Estimates, from a fitted model

Product: TmCr2Ga0.4Ge1.6
ML-estimated volume per atom: 17.06 Å³